# Learned estimates of DFT results for materials that may not exist

We ran ML-r2SCAN on PdCuAu3 (1 1 1) [C2/m, no. 12] and found that its *H2O adsorption energy ΔE from r2SCAN is -0.40 eV.

When amorphous Sn59Zn29In9Si3 oxide is calculated with ML-r2SCAN (remark: a learned potential made the glass), the zero-frequency dielectric constant is 14.5.

We ran ML-r2SCAN+rVV10 on orthorhombic Sb2Se3(100) covered by trigonal Sb2Te(0001) (remark: this method failed a lab check) and found that its ideal work of separation is 0.27 J m-2.

We ran ML-r2SCAN on a neutral Ga vacancy in CoGaAl [P4mm] (Ga-rich) and found that its E_form is 1.17 eV.

We ran ML-r2SCAN+rVV10 with HSE06 band edges on the cubic C(110)/tetragonal SrWO4(001) interface and found that its barrier height for holes going from C to SrWO4 is 2.46 eV.

When a-Zr0.43Ta0.34Hf0.23O2.17 is calculated with ML-r2SCAN+rVV10 (remark: a learned potential made the glass), the density is 7.29 g/cm³.

When Li2ZnSb (1 1 1) [Fm-3m, no. 225] is calculated with ML-r2SCAN, the *NH3 adsorption energy ΔE from r2SCAN is -0.76 eV.

When cadmium metaniobate (CdNb2O6) [Cmcm, no. 63] is calculated with ML-HSE06, the estimated energy gap is 3.80 eV.

We ran ML-r2SCAN+U on NaLi3Ni4P4Se16 [F-43m, no. 216] and found that its effective mass of a hole (m*h) is 2.98 m_0.

We ran ML-r2SCAN+rVV10 on P6/mmm YB2(11-20) on P-6m2 WN(10-10), fit 4 (remark: this method failed a lab check) and found that its ideal work of separation is 2.22 J m-2.

We ran ML-HSE06 on RaNiF4 [Cmc21, no. 36] and found that its estimated energy gap is 6.18 eV.

When hexagonal Ru2B3(10-12) covered by cubic BaS(100) is calculated with ML-r2SCAN+rVV10 (remark: this method failed a lab check), the ideal work of separation is 1.36 J m-2.

We ran ML-r2SCAN with HSE06's shift on a-Si0.54B0.27Ba0.19O1.68 (remark: a learned potential made the glass; this method failed a lab check) and found that its estimated optical gap E_opt from Tauc extrapolation is 6.62 eV.

We ran ML-HSE06 on LiLuP2S6 [C2/c, no. 15] and found that its estimated energy gap is 3.61 eV.

We ran ML-r2SCAN+rVV10 on Mn6PSe5 [P-62m, no. 189] and found that its formation energy per atom is -0.80 eV atom⁻¹.

We ran ML-r2SCAN on YScZnIr [F-43m, no. 216] and found that its plasma energy ħω_p is 4.91 eV.